Machine-learning estimates, not calculations

With ML-predicted DFT-HSE06, we obtain for the Se–W complex (Se$_{As}$–W$_{Al}$) in zinc blende AlAs (remark: shallow levels aren't counted) a (0/+) donor level below the conduction band of 0.7 eV.

With ML-predicted DFT-HSE06, we obtain for N on O's site next to Sc on Ge's site in rutile GeO2 [P42/mnm] (remark: shallow levels aren't counted) a (2-/-) double acceptor level below the conduction band of 0.8 eV.

With ML-estimated DFT-HSE06, we obtain for the Nb–H complex (Nb$_{Si}$–H$_{i}$) in ZrSiO$_4$ [I4$_1$/amd] (remark: shallow levels aren't counted) a (2-/-) double acceptor level below the conduction band of 0.36 eV.

Calculations on the Lu–N complex (Lu$_{In}$–N$_{O}$) in bixbyite In$_2$O$_3$ [Ia-3] with ML-predicted DFT-HSE06 (remark: shallow levels aren't counted) yield a (+/2+) double donor level below the conduction band of 1.01 eV.